Output of a DFT surrogate for real and hypothetical materials (not simulated directly):

According to ML-r2SCAN, intermetallic Nb₃Ti₄ (P6₃/m, No. 176) has a shear modulus G of 34.9 GPa.
At the ML-r2SCAN level, Sc₂Ti₃Zn₁₄GePd₂ (P4mm, No. 99) shows a shear modulus G of 54 GPa.